# Values estimated by a neural network for real and hypothetical materials (not first-principles results)

P-3m1 Sm2O2S(0001) on Fm-3m LiF(100) by ML-r²SCAN+rVV10 (remark: this method failed a lab check) → ideal work of separation (W_sep) 0.51 J m-2
MgO(100) [Fm-3m] grown on AlP(110) [F-43m] by ML-r²SCAN+rVV10 (remark: this method failed a lab check) → ideal work of separation (W_sep) 0.58 J m-2
AgScSe2(10-12) [P-3m1] grown on Sr4As2O(001) [I4/mmm] by ML-r²SCAN+rVV10 (remark: this method failed a lab check) → ideal work of separation (W_sep) 0.96 J m-2
P-1 Bi4O7(010) on Fm-3m NiSi2(111) by ML-r²SCAN+rVV10 (remark: this method failed a lab check) → ideal work of separation (W_sep) 1.67 J m-2
Pd4S(110) [P-421c] grown on SrS(100) [Fm-3m] by ML-r²SCAN+rVV10 (remark: this method failed a lab check) → ideal work of separation (W_sep) 1.54 J m-2
ZnO(10-10) [P63mc] grown on Pt(111) [Fm-3m] by ML-r²SCAN+rVV10 (remark: this method failed a lab check) → ideal work of separation (W_sep) 1.97 J m-2
TbAs(100) [Fm-3m] grown on AgScO2(0001) [R-3m] by ML-r²SCAN+rVV10 (remark: this method failed a lab check) → ideal work of separation (W_sep) 1.46 J m-2
Fd-3m ZrW2(100) on P-3m1 Nd2O2Se(0001) by ML-r²SCAN+rVV10 (remark: this method failed a lab check) → ideal work of separation (W_sep) 2.30 J m-2
MoO2(010) [P21/c] grown on Os(10-10) [P63/mmc] by ML-r²SCAN+rVV10 (remark: this method failed a lab check) → ideal work of separation (W_sep) 2.78 J m-2
Ta2AlC(0001) [P63/mmc] grown on Ge(100) [Fd-3m] by ML-r²SCAN+rVV10 (remark: this method failed a lab check) → ideal work of separation (W_sep) 3.43 J m-2
Cu3Au(100) [Pm-3m] grown on InGa3N4(010) [Cm] [wurtzite (11-20)] by ML-r²SCAN+rVV10 (remark: this method failed a lab check) → ideal work of separation (W_sep) 2.20 J m-2
Cu(100) [Fm-3m] grown on TaAs2(20-1) [C2/m] by ML-r²SCAN+rVV10 (remark: this method failed a lab check) → ideal work of separation (W_sep) 2.49 J m-2
Pb2ZrTiO6(110) [I4mm] [perovskite (100)] grown on MgSe(100) [Fm-3m] by ML-r²SCAN+rVV10 (remark: this method failed a lab check) → ideal work of separation (W_sep) 1.18 J m-2
BaMg2Sb2(0001) [P-3m1] grown on Sr2PdO3(001) [Immm] by ML-r²SCAN+rVV10 (remark: this method failed a lab check) → ideal work of separation (W_sep) 0.99 J m-2
Ba3As2O8(0001) [R-3m] grown on Y3Al5O12(110) [Ia-3d] by ML-r²SCAN+rVV10 (remark: this method failed a lab check) → ideal work of separation (W_sep) 1.62 J m-2
NdB6(111) [Pm-3m] grown on BaCl2(100) [Pnma] by ML-r²SCAN+rVV10 (remark: this method failed a lab check) → ideal work of separation (W_sep) 0.46 J m-2
CdSe(11-20) [P63mc] grown on CdS(100) [F-43m] by ML-r²SCAN+rVV10 (remark: this method failed a lab check) → ideal work of separation (W_sep) 0.74 J m-2
Ca3VN3(001) [Cmcm] grown on Hf2N2S(0001) [P-3m1] by ML-r²SCAN+rVV10 (remark: this method failed a lab check) → ideal work of separation (W_sep) 1.84 J m-2
ZrRu(100) [Pm-3m] grown on PtGe(001) [Pnma] by ML-r²SCAN+rVV10 (remark: this method failed a lab check) → ideal work of separation (W_sep) 3.75 J m-2
InGaP2(112) [P-4m2] [zincblende (110)] grown on NiAs(10-11) [P63/mmc] by ML-r²SCAN+rVV10 (remark: this method failed a lab check) → ideal work of separation (W_sep) 1.62 J m-2
SrWO4(101) [I41/a] grown on Ru(0001) [P63/mmc], fit 4 by ML-r²SCAN+rVV10 (remark: this method failed a lab check) → ideal work of separation (W_sep) 0.97 J m-2
TiAlN2(001) [P4/mmm] [rock salt (100)] grown on La2O3(0001) [P-3m1] by ML-r²SCAN+rVV10 (remark: this method failed a lab check) → ideal work of separation (W_sep) 1.42 J m-2
NaF(100) [Fm-3m] grown on YSi2(001) [I41/amd] by ML-r²SCAN+rVV10 (remark: this method failed a lab check) → ideal work of separation (W_sep) 0.34 J m-2
Fm-3m KBr(110) on R3c LiNbO3(11-20), fit 2 by ML-r²SCAN+rVV10 (remark: this method failed a lab check) → ideal work of separation (W_sep) 0.52 J m-2